Surrogate-model predictions for possibly hypothetical materials

BaHf(BO3)2 in R-3c, interstitial H, in the growth that favours it most; ML-r2SCAN with HSE06 band edges (remark: further charges may be stable); E_form (EF at midgap) 1.57 eV
NaPbB5O9 in P21/c, Na-site Ca, defect formation energy minimized over growth conditions; ML-r2SCAN with HSE06 band edges (remark: further charges may be stable); E_form (EF at midgap) 0.52 eV
LaVO4 in I41/amd, F on O's site, in the growth that favours it most; ML-r2SCAN with HSE06 band edges (remark: further charges may be stable); E_form (EF at midgap) -0.06 eV
Ge2SiS4 in P21/c, S-site O, defect formation energy minimized over growth conditions; ML-r2SCAN+rVV10 with HSE06 band edges (remark: further charges may be stable); E_form (EF at midgap) 0.54 eV